Surrogate-model predictions

B on Zr's site next to Ge on Hf's site in HfZrO4 (Pc) (an ordered alloy) was studied in estimated HSE06, where its binding energy for B_Zr[+] + Ge_Hf[0] ⇌ (B_Zr-Ge_Hf)[+] (energy released on pairing) equals 0.77 eV.